Output of a DFT surrogate (not first-principles results)

formula	symmetry	theory	ε_inf
CSe48Si23	P213	ML-DFT-r2SCAN	4.97